Neural-network predictions for materials that may not exist:

ML-DFT-r2SCAN run on Ti2VGa2 in P4/mbm finished: maximum integrated spin magnetization within an atomic sphere = 2.1 μ_B